Crystal & Method & Remark & Hole barrier from the first layer into the second [eV] \\
\hline
SrZr$_{0.25}$Ti$_{0.75}$O$_3$–SrSnO$_3$ heterointerface grown on SrTiO$_3$(001) & an ML model of a dielectric-dependent hybrid with spin–orbit coupling & this method failed a lab check & 0.78 \\
β-Al$_{0.25}$In$_{0.25}$Ga$_{1.5}$O$_3$–β-Al$_{1.25}$Ga$_{0.75}$O$_3$ heterointerface grown on β-Al$_{0.5}$In$_{0.25}$Ga$_{1.25}$O$_3$(010) & an ML model of a dielectric-dependent hybrid with spin–orbit coupling & this method failed a lab check & 0.08 \\
β-Ga$_2$O$_3$–β-AlGaO$_3$ heterointerface grown on β-Al$_{1.5}$In$_{0.5}$O$_3$(010) & an ML model of a dielectric-dependent hybrid with spin–orbit coupling & this method failed a lab check & 0.00 \\
PbTiO$_3$–YScO$_3$ heterointerface grown on NaNbO$_3$(001) & an ML model of a dielectric-dependent hybrid with spin–orbit coupling & this method failed a lab check & 1.18 \\
BiGaO$_3$–SrHfO$_3$ heterointerface grown on KTaO$_3$(001) & an ML model of a dielectric-dependent hybrid with spin–orbit coupling & this method failed a lab check & 1.28 \\
β-Al$_{0.75}$Ga$_{1.25}$O$_3$–β-Al$_{1.5}$Ga$_{0.5}$O$_3$ heterointerface grown on β-AlGaO$_3$($\bar{2}$01) & an ML model of a dielectric-dependent hybrid with spin–orbit coupling & this method failed a lab check & 0.27 \\
NaSbO$_3$–Na$_{0.5}$Ag$_{0.5}$SbO$_3$ heterointerface grown on SrTiO$_3$(001) & an ML model of a dielectric-dependent hybrid with spin–orbit coupling & this method failed a lab check & -1.42 \\
LaScO$_3$–SrHfO$_3$ heterointerface grown on BiScO$_3$(001) & an ML model of a dielectric-dependent hybrid with spin–orbit coupling & this method failed a lab check & 0.54 \\
CaZrO$_3$–La$_{0.5}$Bi$_{0.5}$ScO$_3$ heterointerface grown on LaSc$_{0.5}$Lu$_{0.5}$O$_3$(001) & an ML model of a dielectric-dependent hybrid with spin–orbit coupling & this method failed a lab check & -1.11 \\
β-Al$_{1.5}$In$_{0.5}$O$_3$–β-Al$_{1.25}$In$_{0.5}$Ga$_{0.25}$O$_3$ heterointerface grown on β-Al$_{1.25}$Ga$_{0.75}$O$_3$(001) & an ML model of a dielectric-dependent hybrid with spin–orbit coupling & this method failed a lab check & -0.16 \\
β-Al$_{1.25}$In$_{0.25}$Ga$_{0.5}$O$_3$–β-Al$_{1.5}$Ga$_{0.5}$O$_3$ heterointerface grown on β-Ga$_2$O$_3$($\bar{2}$01) & an ML model of a dielectric-dependent hybrid with spin–orbit coupling & this method failed a lab check & 0.26 \\
β-Al$_{1.5}$In$_{0.5}$O$_3$–β-Al$_{0.75}$In$_{0.25}$GaO$_3$ heterointerface grown on β-Al$_{0.5}$In$_{0.25}$Ga$_{1.25}$O$_3$(001) & an ML model of a dielectric-dependent hybrid with spin–orbit coupling & this method failed a lab check & -0.25 \\
KTa$_{0.75}$Sb$_{0.25}$O$_3$–AgNbO$_3$ heterointerface grown on SrZr$_{0.75}$Hf$_{0.25}$O$_3$(001) & an ML model of a dielectric-dependent hybrid with spin–orbit coupling & this method failed a lab check & -0.83 \\
β-Al$_{1.5}$In$_{0.5}$O$_3$–β-AlSc$_{0.25}$Ga$_{0.75}$O$_3$ heterointerface grown on β-Al$_{1.5}$Sc$_{0.5}$O$_3$(001) & an ML model of a dielectric-dependent hybrid with spin–orbit coupling & this method failed a lab check & 0.02 \\
LaSc$_{0.75}$Lu$_{0.25}$O$_3$–Ba$_{0.5}$Sr$_{0.5}$TiO$_3$ heterointerface grown on PbSnO$_3$(001) & an ML model of a dielectric-dependent hybrid with spin–orbit coupling & this method failed a lab check & -0.22 \\
BaTiO3/NaTaO3 on LaYO3(001) & an ML model of a dielectric-dependent hybrid with spin–orbit coupling & this method failed a lab check & 0.31 \\
β-In$_{0.25}$Ga$_{1.75}$O$_3$–β-AlIn$_{0.25}$Ga$_{0.75}$O$_3$ heterointerface grown on β-AlIn$_{0.25}$Ga$_{0.75}$O$_3$(001) & an ML model of a dielectric-dependent hybrid with spin–orbit coupling & this method failed a lab check & 0.15 \\
Sr0.5Ca0.5Hf0.5Sn0.5O3/Sr0.5Pb0.5TiO3 on NaNbO3(001) & an ML model of a dielectric-dependent hybrid with spin–orbit coupling & this method failed a lab check & -1.83 \\
β-Al$_{0.25}$In$_{0.25}$Ga$_{1.5}$O$_3$–β-Al$_{1.5}$In$_{0.25}$Ga$_{0.25}$O$_3$ heterointerface grown on β-Al$_{1.5}$Ga$_{0.5}$O$_3$($\bar{2}$01) & an ML model of a dielectric-dependent hybrid with spin–orbit coupling & this method failed a lab check & 0.31 \\
AgNbO3/PbSnO3 on PrScO3(001) & an ML model of a dielectric-dependent hybrid with spin–orbit coupling & this method failed a lab check & 0.27 \\
CaSnO$_3$–La$_{0.5}$Bi$_{0.5}$AlO$_3$ heterointerface grown on BaTiO$_3$(001) & an ML model of a dielectric-dependent hybrid with spin–orbit coupling & this method failed a lab check & -0.95 \\
KNbO$_3$–SrZr$_{0.5}$Sn$_{0.5}$O$_3$ heterointerface grown on NdScO$_3$(001) & an ML model of a dielectric-dependent hybrid with spin–orbit coupling & this method failed a lab check & 0.77 \\
Ba0.5Sr0.5Hf0.25Sn0.75O3/KTa0.5Sb0.5O3 on SrTiO3(001) & an ML model of a dielectric-dependent hybrid with spin–orbit coupling & this method failed a lab check & 0.16 \\
Ba$_{0.5}$Sr$_{0.5}$Sn$_{0.25}$Ti$_{0.75}$O$_3$–PbSn$_{0.5}$Ti$_{0.5}$O$_3$ heterointerface grown on Ba$_{0.5}$Sr$_{0.5}$TiO$_3$(001) & an ML model of a dielectric-dependent hybrid with spin–orbit coupling & this method failed a lab check & -0.88 \\